Surrogate-model predictions

1. monoclinic HfO2 in P21/c, C on O's site next to W on Hf's site: ML-HSE06 (remark: shallow levels aren't counted) 0/-1 thermodynamic level (from VBM) 3.77 eV